ML estimates.

RuMnInO$_5$ (Pbam) was studied in ML-r2SCAN+U, where its electron band mass equals 2.65 mₑ.